Machine-learning estimates, not calculations

We ran surrogate r2SCAN+rVV10 on Sr3BiN(110) covered by Rb2SnCl6(110) and found that its work of interfacial separation is 1.08 J/m2. When Ru4Si3(010) covered by Ti6O(0001) is calculated with surrogate r2SCAN+rVV10, the work of interfacial separation is 5.15 J/m2. When CoSi2(111) covered by K(111) is calculated with surrogate r2SCAN+rVV10, the work of interfacial separation is 1.24 J/m2. When CdSnAs2(100) covered by TiC(100) is calculated with surrogate r2SCAN+rVV10 (remark: this method failed a lab check: work of separation), the work of interfacial separation is 1 J/m2. When P4/mmm MnPt(110) on Pm-3m Ni3Ge(110) is calculated with surrogate r2SCAN+rVV10, the work of interfacial separation is 3.93 J/m2. When Pd5B2(100) covered by ZrB12(110) is calculated with surrogate r2SCAN+rVV10, the work of interfacial separation is 3.24 J/m2. When Y(0001) on Sr-ended SrZrO3(101) (orthorhombic perovskite structure) is calculated with surrogate r2SCAN+rVV10 (remark: this method failed a lab check: a work of adhesion's change between two substrates), the work of separation (WoS) is 1.42 J/m2. We ran surrogate r2SCAN+rVV10 on Cu(111) covered by AlB2-type YSi2(10-11) and found that its work of interfacial separation is 2.37 J/m2. When LiNbO2(0001) covered by CaAg(010) is calculated with surrogate r2SCAN+rVV10 (remark: this method failed a lab check: work of separation), the work of interfacial separation is 1.01 J/m2. We ran surrogate r2SCAN+rVV10 on Ba2ZnN2(001) covered by YRh2(110) (remark: this method failed a lab check: work of separation) and found that its work of interfacial separation is 1.89 J/m2. When NbP(101) covered by Nb3Si2(110) is calculated with surrogate r2SCAN+rVV10, the work of interfacial separation is 4.24 J/m2. We ran surrogate r2SCAN+rVV10 on Cu6Sn5(001) covered by tetragonal MoO2(100) and found that its work of interfacial separation is 0.83 J/m2.